Learned estimates of DFT results for materials that may not exist:

Formula, Space group, Functional, Result
"Fm-3m Pt (100)/P4₂/nmc Zn₃P₂ (100), coincidence cell 2", -, ML-r2SCAN+rVV10, minimum atom–atom distance between film and substrate 2.3 angstrom
Ag₂Nb₄O₁₁, No. 9, ML-r2SCAN meta-GGA, polaron binding energy for electrons 260 meV
Ag₂BiGaSe₄, No. 31, ML-r2SCAN shifted to the HSE06 gap + spin-orbit coupling, energy at which direct absorption first reaches 1 per micrometre 1.4 eV
Sc4PS3, I4/mmm, ML-r2SCAN meta-GGA, interband part of Im ε(ω) at a photon energy of 2 eV 1.5